Machine-learning estimates, not calculations

crystal & method & interface separation energy [J/m²] \\
\hline
Cu15Si4(110) with an YGe(111) overlayer & ML-estimated r2SCAN+rVV10 & 2.61 \\